Surrogate-model predictions

Pm-3m HfRu(100) on P21 HfZrO4(001) [ferroelectric hafnia (100)] by surrogate r2SCAN+rVV10 (remark: this method failed a lab check: work of separation) -> work of separation 2.83 J/m²
NaMgF3(010) [Pnma] on top of ZnGeP2(100) [I-42d] by surrogate r2SCAN+rVV10 -> work of separation 0.59 J/m²
I4/mmm TiAl3(112) on P42/n Nb3Si(100) by surrogate r2SCAN+rVV10 -> work of separation 3.67 J/m²
TmAu(110) [Pm-3m] on top of ZrSi2(021) [Cmcm] by surrogate r2SCAN+rVV10 -> work of separation 2.47 J/m²
TaN(11-20) [P-62m] on top of RbTbS2(10-14) [R-3m] by surrogate r2SCAN+rVV10 (remark: this method failed a lab check: work of separation) -> work of separation 0.64 J/m²
Ni(100) [Fm-3m] on top of LaBi(100) [Fm-3m] by surrogate r2SCAN+rVV10 -> work of separation 2.35 J/m²
CrB4(100) [Pnnm] on top of CaF2(111) [Fm-3m] by surrogate r2SCAN+rVV10 (remark: this method failed a lab check: work of separation) -> work of separation 1.07 J/m²
MgTe(10-10) [P63mc] on top of RbDyS2(11-20) [R-3m] by surrogate r2SCAN+rVV10 -> work of separation 0.63 J/m²
Mg(0001)/matlockite-structured BiOCl(001) interface by surrogate r2SCAN+rVV10 (remark: this method failed a lab check: a work of adhesion's change between two substrates) -> work of separation 0.33 J/m²
Pnnm PtGe2(010) on P21/m HfSe3(001) by surrogate r2SCAN+rVV10 (remark: this method failed a lab check: work of separation) -> work of separation 0.67 J/m²
TaB(010) [Cmcm] on top of NbTe4(100) [P4/mcc] by surrogate r2SCAN+rVV10 -> work of separation 2.54 J/m²
P31c Si3N4(10-10) on Pnma LaGaO3(001) by surrogate r2SCAN+rVV10 -> work of separation 2.96 J/m²